Rough figures, taken from calculations and perturbed at random.

Method: approximate r2SCAN (VASP, relaxed); property: ΔSBH for electrons; structure: sample 26 of silicon contacted by amorphous Ti$_{0.50}$Si$_{0.50}$ with the Si atom at site 2 of plane 2 (adjacent to 1 Ti and 4 Si) replaced by As; value: -0.08 eV.
With approximate r2SCAN (VASP, relaxed), the ΔSBH for electrons for sample 1 of silicon contacted by amorphous Co$_{0.50}$Si$_{0.50}$ with the Si atom at site 4 of plane 2 (adjacent to 2 Co and 3 Si) replaced by Ga is -0.04 eV.
Note on the Ga-for-Si substitution at plane 4, site 2 (4-fold coordinated by Si) in a-Co$_{0.50}$Si$_{0.50}$-on-Si contact sample 2: ΔSBH for electrons with approximate r2SCAN (Ansatz, unrelaxed, k points: 4) is 0.32 eV.
The predicted ΔSBH for electrons for the Ge-site As impurity in the a-Ti$_{0.62}$(Si,Ge)0.38 contact layer on Si$_{0.5}$Ge$_{0.5}$ (sample 2, site 6, coordination shell: 6 Ti, 1 Si), using approximate r2SCAN (VASP, unrelaxed), is about -0.1 eV.
At the approximate HSE06 (VASP, unrelaxed) level, the ΔSBH for electrons for P for Si in plane 5 (site 4, with 4 Si as neighbours) at a contact of amorphous Ti0.50Si0.50 on Si, sample 14 is about -0.84 eV.
Here the ΔSBH for electrons for the B-for-Si substitution at plane 5, site 1 (4-fold coordinated by Si) in a-Ti$_{0.50}$Si$_{0.50}$-on-Si contact sample 23 is given by approximate r2SCAN (VASP, relaxed) as about 1.0 eV.
